Surrogate-model predictions

compound, space group, case, theory, result
Ge, Fd-3m, "C_int in the -1 charge state, diamond-cubic", ML-r2SCAN, diffusion barrier 0.58 eV
CaF2, -, "Re(i), q = 0, fluorite-type", ML-predicted r2SCAN, migration barrier 1.56 eV
SiC, P63mc, "I interstitial with charge +1, 4H", surrogate r2SCAN, migration energy 1.83 eV
In2O3, -, "Cr(i) in charge state +1, bixbyite", estimated HSE06, diffusion barrier 0.79 eV
zinc-blende ZnS, F-43m, "vanadium diffusing interstitially, q=+2", ML-HSE06 hybrid DFT, migration barrier 1.31 eV
GaSb, -, "interstitial Zr atom in the +1 charge state, zinc-blende", ML-estimated r2SCAN, diffusion barrier 1.7 eV
ZnO, P63mc, "As migration by the interstitial mechanism, wurtzite, charge -1", ML-estimated r2SCAN, activation energy for migration 1.07 eV
Y3Al5O12, -, "Sc atom at an interstitial site with charge +3, garnet", ML-predicted r2SCAN, migration barrier 1.11 eV
SnO2, -, "Ge in interstitial configuration with charge +2, rutile", estimated HSE06, migration energy 0.72 eV
HfZrO4, -, "mobile interstitial N in charge state +1, ordered ferroelectric", ML-predicted r2SCAN, migration barrier 1.26 eV
InGaZnO4, -, "interstitial He atom with charge +2, ordered crystalline", estimated r2SCAN, migration barrier 1.18 eV
LiTaO3, R3c, "W migration by the interstitial mechanism, rhombohedral, charge +1", estimated HSE06, migration energy 1.86 eV
GeO2, P42/mnm, "interstitial Bi diffusion, rutile, charge +1", estimated r2SCAN, migration barrier 1.18 eV
zinc-blende GaP, -, "diffusing S interstitials, q = +1", ML-r2SCAN, hopping barrier for long-range diffusion 1.21 eV
GaN, P63mc, "migration of interstitial Mn, wurtzite, charge +3", ML-r2SCAN, energy barrier for diffusion (excluding formation) 1.23 eV
ZnTe, -, "diffusing La interstitials, q = +3, zinc-blende", ML-r2SCAN, diffusion barrier 1.26 eV
fluorite-type CoSi2, -, B substituting Co and migrating via a Co vacancy, estimated r2SCAN, kinetic barrier to long-range diffusion 2.48 eV
TiO2, -, "interstitially diffusing Ta with charge +5, rutile", ML-r2SCAN, migration barrier 1.41 eV
La2O3, P-3m1, "vacancy-mediated P diffusion, hexagonal, on O's site, paired with a vacancy of O, charge +3", estimated r2SCAN, hopping barrier for long-range diffusion 1.38 eV
Al2O3, C2/m, "vacancy-mediated K diffusion, θ-phase, on Al's site, paired with a vacancy of Al, charge -5", ML-r2SCAN, hopping barrier for long-range diffusion 2.84 eV
TaC, Fm-3m, "Be substituting Ta and migrating via a Ta vacancy, rock-salt", ML-predicted r2SCAN, migration energy 4.4 eV
ZrSiO4, I41/amd, "Se interstitial with charge -2, zircon-type", ML-r2SCAN, migration barrier 0.54 eV
cuprite Cu2O, -, "B(i), q = +3", surrogate r2SCAN, activation energy for migration 0.98 eV
silicon, -, Mn substituting Si and migrating via a Si vacancy in the 0 charge state, estimated r2SCAN, migration barrier 1.31 eV